Machine-learning estimates, not calculations

Q: What does ML-estimated r2SCAN+rVV10 give for the Fm-3m hafnium carbide (100)/Pnma calcium scandate (001) interface (remark: this method failed a lab check: work of separation)?
A: The work of separation is 1.71 J m⁻².

Q: What does ML-estimated r2SCAN+rVV10 give for the Im-3m tungsten(111)/P4/mmm potassium tetrachloroplatinate (100) interface (remark: this method failed a lab check: work of separation)?
A: The work of separation is 0.75 J m⁻².

Q: What does ML-estimated r2SCAN+rVV10 give for the Im-3m molybdenum(100)/R-3m KLaTe2(11-20) interface (remark: this method failed a lab check: work of separation)?
A: The work of separation is 1.45 J m⁻².

Task: estimate the ML-estimated r2SCAN+rVV10 result for the Pmn2_1 tantalum iridium telluride (001)/Pm-3m ruthenium aluminide (111) interface.
Answer: work of separation 1.88 J m⁻²

Q: What does ML-estimated r2SCAN+rVV10 give for hafnium(0001)/rutile-structured titanium dioxide (100) (remark: this method failed a lab check: a work of adhesion's change between two substrates)?
A: The work of separation is 2.76 J m⁻².

Q: What does ML-estimated r2SCAN+rVV10 give for the Fm-3m lithium chloride (100)/C2/m indium germanate (010) interface?
A: The work of separation is 1.01 J m⁻².

Q: What does ML-estimated r2SCAN+rVV10 give for the Im-3m niobium(111)/F-43m gallium arsenide (111)A interface (remark: this method failed a lab check: work of separation)?
A: The work of separation is 3.45 J m⁻².

Q: What does ML-estimated r2SCAN+rVV10 give for the Fd-3m LuIr2(100)/I-42d CaGeN2(001) interface (remark: this method failed a lab check: work of separation)?
A: The work of separation is 3.18 J m⁻².

Q: What does ML-estimated r2SCAN+rVV10 give for the Pm-3m YMg(110)/Cmc2_1 Zn2PN3(100) interface (remark: this method failed a lab check: work of separation)?
A: The work of separation is 2.14 J m⁻².

Task: estimate the ML-estimated r2SCAN+rVV10 result for the F-43m aluminum arsenide (110)/Pnma calcium titanate (001) interface.
Answer: work of separation 1.66 J m⁻²

Q: What does ML-estimated r2SCAN+rVV10 give for the I4/mmm NbPd3(112)/Pa-3 SrN2O6(111) interface (remark: this method failed a lab check: work of separation)?
A: The work of separation is 0.69 J m⁻².

Task: estimate the ML-estimated r2SCAN+rVV10 result for the Pm-3m LaCd(110)/Fd-3m zinc thioaluminate (110) interface (remark: this method failed a lab check: work of separation).
Answer: work of separation 1.33 J m⁻²

Task: estimate the ML-estimated r2SCAN+rVV10 result for the I4/mcm copper dialuminide (110)/Pnma dinickel silicide (101) interface.
Answer: work of separation 3.42 J m⁻²

Task: estimate the ML-estimated r2SCAN+rVV10 result for the Fm-3m Co2FeAl(110)/P-4m2 InGaP2(100) [zincblende (110)] interface (remark: this method failed a lab check: work of separation).
Answer: work of separation 2.62 J m⁻²

Q: What does ML-estimated r2SCAN+rVV10 give for Ru(0001) on Li2O(111) (antifluorite structure) (remark: this method failed a lab check: a work of adhesion's change between two substrates)?
A: The work of separation is 0.76 J m⁻².

Task: estimate the ML-estimated r2SCAN+rVV10 result for the Pnma Pt2Ge3(100)/P6_3/mmc niobium gallium carbide (10-10) interface.
Answer: work of separation 2.61 J m⁻²

Q: What does ML-estimated r2SCAN+rVV10 give for Fm-3m NiSi2(110) on Fd-3m ZrW2(110)?
A: The work of separation is 4.26 J m⁻².

Task: estimate the ML-estimated r2SCAN+rVV10 result for the F-43m zinc sulfide (110)/I-42m copper zinc germanium sulfide (110) interface.
Answer: work of separation 0.74 J m⁻²

Q: What does ML-estimated r2SCAN+rVV10 give for the P4/mmm CoPt(001)/P-42_1m barium trisulfide (101) interface (remark: this method failed a lab check: work of separation)?
A: The work of separation is 3 J m⁻².

Q: What does ML-estimated r2SCAN+rVV10 give for gallium(010)/MoSi-terminated trimolybdenum silicide (001) (remark: this method has passed no lab check, and failed one on pairs that react)?
A: The work of separation is 2.68 J m⁻².

Task: estimate the ML-estimated r2SCAN+rVV10 result for the Fm-3m palladium(100)/I4/mcm pentamolybdenum trisilicide (100) interface.
Answer: work of separation 4.59 J m⁻²

Q: What does ML-estimated r2SCAN+rVV10 give for the Pm-3m Ti3AlC(100)/Cmce Ba2PdF6(100) interface (remark: this method failed a lab check: work of separation)?
A: The work of separation is 1.94 J m⁻².

Q: What does ML-estimated r2SCAN+rVV10 give for R-3m HgIn(10-14) on Pnma SrH2(001) (remark: this method failed a lab check: work of separation)?
A: The work of separation is 0.84 J m⁻².

Q: What does ML-estimated r2SCAN+rVV10 give for the P4/mmm PdHg(101)/P6_3/mmc ruthenium(10-11) interface?
A: The work of separation is 3.32 J m⁻².